formula & space group & method & shear modulus [GPa] \\
\hline
Hg$_{7}$ZnLiNa$_{7}$Br$_{24}$ & P4/nmm & ML-r2SCAN+U+rVV10 & 7.4 \\
K8Sb8Pd3Au & Cmcm & ML-r2SCAN+rVV10 & 12.6 \\
Zn25In7 & Fm-3m & ML-r2SCAN & 19.6 \\
Cu5InAl2 & Cmmm & ML-r2SCAN & 45.4 \\
Sc$_{2}$Se$_{2}$Te & C2/m & ML-r2SCAN+rVV10 & 32.4 \\
Dy$_{8}$K$_{3}$Na$_{4}$RbSe$_{16}$ & #166 & ML-r2SCAN & 26.3 \\
InPtPdZr & F$\bar{4}$3m & ML-r2SCAN & 30.0 \\
Hf$_{2}$AcOTe$_{2}$ & P4/mmm & ML-r2SCAN+rVV10 & 39.3 \\
Ag$_{7}$Li$_{6}$ & R$\bar{3}$m & ML-r2SCAN+rVV10 & 18.6 \\
Hf$_{3}$ScAs$_{4}$ & I4/mmm & ML-r2SCAN+rVV10 & 75 \\
cubic potassium metaaluminate & - & ML-r2SCAN & 43.4 \\
Ta4GaCu3PdRu5 & P4/mmm & ML-r2SCAN & 100 \\
Ti$_{2}$Sr$_{2}$P$_{5}$NO$_{17}$ & P$\bar{1}$ & ML-r2SCAN & 43.7 \\
Ga$_{3}$AlNa$_{4}$Se$_{8}$ & Cm & ML-r2SCAN+rVV10 & 12.1 \\
ZnZr$_{4}$Mg$_{10}$Y$_{17}$N$_{29}$ & R$\bar{3}$ & ML-r2SCAN & 121 \\
MgPH$_{12}$N$_{14}$O$_{6}$F$_{5}$ & R3m & ML-r2SCAN+rVV10 & 11.3 \\
Ru$_{2}$PrSiC & Cmcm & ML-r2SCAN & 82 \\
LaNiPdTe2 & P4/nmm & ML-r2SCAN & 28.5 \\
Ge$_{4}$Sb$_{2}$S$_{7}$ & P1 & ML-r2SCAN+rVV10 & 11.4 \\
Mn2AsP3O13 & Immm & ML-r2SCAN+U & 65 \\
Sr$_{2}$Ce$_{3}$Cu$_{2}$AsRh$_{2}$S$_{9}$ & P3m1 & ML-r2SCAN & 32.9 \\
V$_{4}$CN & P2$_{1}$/c & ML-r2SCAN & 151 \\
Ce$_{2}$VTm$_{2}$ & C2/m & ML-r2SCAN & 27.1 \\
CsZn4SiSn2P7 & I-4 & ML-r2SCAN & 39.2 \\